Surrogate-model predictions

When a Si monovacancy paired with a substitutional Ga impurity at the C site in 4H-SiC is calculated with surrogate HSE06 (remark: shallow levels aren't counted), the transition level ε(0/+) measured from the VBM is 1.02 eV.